Estimated by a model fitted to DFT

γ′-Cu₃Al(001) covered by bcc Ta(110) by ML-estimated r²SCAN+rVV10 => interfacial work of separation 3.88 J/m^2
tetragonal Pd₄S(001) covered by CsCl-type TbZn(100) by ML-estimated r²SCAN+rVV10 => interfacial work of separation 4.72 J/m^2